Estimates, from a fitted model

Columns: ML-estimated static dielectric constant; ML-estimated electronic permittivity; ML-estimated bandgap [electronvolts]; ML-estimated θ_D [K]
NdFe2O5: 21.1 5.4 1.57 461
Sr2Y2CuPtS8: 13.8 6.4 1.58 282
FeZnIF4: 7.3 2.80 3.02 264
Ti0.99Zr0.01O2: 57 6.2 3.17 756
In3(AsO4)2·8H2O: 6.9 2.64 4.67 344
ReBr4: 5.6 5.3 1.26 124
V4SnSe8: 16.3 13.7 0.18 254
Ti0.25Zr0.25Hf0.25Pt0.025Sn0.225O2: 28.1 4.84 3.32 480
In0.98Al0.02P: 12.5 9.4 1.43 304
CaGeP2S8: 9.3 5.00 2.98 265
cubic Ba2HoNb0.9Ta0.1Ce0.018O6.036 (Fm-3m): 40.0 4.45 3.80 434
Hf0.65Y0.35O1.943: 22.0 4.22 5.07 479
HoCdO3: 14.7 3.91 3.51 343
C0.94N0.06: 6.1 5.9 1.76 949
La0.0125Ti0.2375Zr0.25Hf0.25Ge0.25O2: 23.6 4.64 3.89 474
LiCd0.33Sn1.67O4: 12.0 3.62 3.79 454